Machine-learning estimates, not calculations

surrogate r²SCAN+rVV10 gives a film of cubic LaPd3 (110) on tetragonal Cu2CdGeTe4 (001) (remark: this method failed a lab check: work of separation) an interface separation energy of 1.9 J/m².
surrogate r²SCAN+rVV10 gives Pnma Pt3Ge2(101) on R-3 CaMgC2O6(10-14) (remark: this method failed a lab check: work of separation) an interface separation energy of 0.5 J/m².
surrogate r²SCAN+rVV10 gives a film of cubic CaTe (100) on cubic RbCaF3 (100) an interface separation energy of 0.8 J/m².
surrogate r²SCAN+rVV10 gives a film of cubic AlSb (111)A on cubic BN (111)B an interface separation energy of 1.7 J/m².
surrogate r²SCAN+rVV10 gives P63/mmc Ti(0001) on Pnnm CuSe2(101) an interface separation energy of 4.6 J/m².
surrogate r²SCAN+rVV10 gives a film of cubic ZnSe (110) on monoclinic Bi2In4S9 (100) an interface separation energy of 0.5 J/m².
surrogate r²SCAN+rVV10 predicts that a film of cubic Ni3Ge (111) on cubic Nb (110) has an interface separation energy of 4.3 J/m².
surrogate r²SCAN+rVV10 gives a film of cubic PtAl (110) on cubic Ag (100) an interface separation energy of 2.2 J/m².
surrogate r²SCAN+rVV10 predicts that P-3m1 Ni2In3(10-10) on R3m ZrCl2(0001) (remark: this method failed a lab check: work of separation) has an interface separation energy of 0.3 J/m².
surrogate r²SCAN+rVV10 gives a film of tetragonal Ta2Ni (110) on tetragonal BaSe3 (100) (remark: this method failed a lab check: work of separation) an interface separation energy of 3.5 J/m².
surrogate r²SCAN+rVV10 gives Fm-3m YP(100) on I4/mcm SrS2(112) (remark: this method failed a lab check: work of separation) an interface separation energy of 0.6 J/m².
surrogate r²SCAN+rVV10 predicts that Fm-3m Mg2Si(110) on Pnma Mg2SiO4(100) has an interface separation energy of 0.8 J/m².
surrogate r²SCAN+rVV10 predicts that P4/nmm AgLaOS(001) on I41/a BaWO4(001) has an interface separation energy of 0.7 J/m².
surrogate r²SCAN+rVV10 predicts that YF3 (001) (β-YF3 structure) with a Li (110) overlayer (remark: this method failed a lab check: a work of adhesion's change between two substrates) has a work of interfacial separation per unit area of 1.2 J/m².
surrogate r²SCAN+rVV10 gives Pm-3m CsCl(100) on I41/a BaWO4(001) an interface separation energy of 0.5 J/m².
surrogate r²SCAN+rVV10 gives a film of tetragonal Pa (101) on orthorhombic Sr3As4 (110) (remark: this method failed a lab check: work of separation) an interface separation energy of 2.7 J/m².
surrogate r²SCAN+rVV10 gives P63/mmc Ti(10-10) on Pnma Cr3C(010) an interface separation energy of 5.8 J/m².
surrogate r²SCAN+rVV10 gives a film of orthorhombic Sr2In2O5 (100) on orthorhombic SrH2 (001) an interface separation energy of 2.2 J/m².
surrogate r²SCAN+rVV10 predicts that Ta2O5 (110) (B-type pentoxide structure) with a Li (110) overlayer (remark: this method failed a lab check: a work of adhesion's change between two substrates) has a work of interfacial separation per unit area of 2.2 J/m².
surrogate r²SCAN+rVV10 gives a film of orthorhombic NiB (010) on orthorhombic CuSe2 (101) an interface separation energy of 1.3 J/m².
surrogate r²SCAN+rVV10 predicts that a film of orthorhombic Al4CO4 (010) on orthorhombic Zn2SnO4 (010) [spinel (110)] has an interface separation energy of 2 J/m².
surrogate r²SCAN+rVV10 gives a film of cubic CoSi (100) on cubic TiC (100) an interface separation energy of 3.4 J/m².
surrogate r²SCAN+rVV10 gives a film of cubic Ir2P (110) on rhombohedral CuAlO2 (01-12) (remark: this method failed a lab check: work of separation) an interface separation energy of 1.1 J/m².
surrogate r²SCAN+rVV10 predicts that I4/mcm Fe2B(101) on Fd-3m C(100) (remark: this method failed a lab check: work of separation) has an interface separation energy of 4.4 J/m².